- Fe0.66Al0.25Ti0.09 glass: ML-r²SCAN (remark: a learned potential made the glass) mass density 6.12 g cm⁻³